ML-r2SCAN+rVV10 gives single-layer SnSe2 supported on VN(100) an unrelaxed work of adhesion of 0.88 J/m^2.
ML-r2SCAN+rVV10 predicts that single-layer WSi2N4 supported on Nb2CS2 has an unrelaxed work of adhesion of 0.34 J/m^2.
ML-r2SCAN+rVV10 predicts that single-layer PdSe2 supported on NiAl(110) has an unrelaxed work of adhesion of 2.63 J/m^2.
ML-r2SCAN+rVV10 gives single-layer antimonene supported on Cr(110) an unrelaxed work of adhesion of 1.81 J/m^2.
ML-r2SCAN+rVV10 predicts that monolayer PdSe2 on Al(100) has an unrelaxed work of adhesion of 3.68 J/m^2.
ML-r2SCAN+rVV10 predicts that single-layer GeSe supported on Ag(111) has an unrelaxed work of adhesion of 0.88 J/m^2.
ML-r2SCAN+rVV10 gives monolayer MoSi2N4 on Ru(11-20) an unrelaxed work of adhesion of 0.86 J/m^2.
ML-r2SCAN+rVV10 gives monolayer ZrS2 on As(01-12) an unrelaxed work of adhesion of 0.36 J/m^2.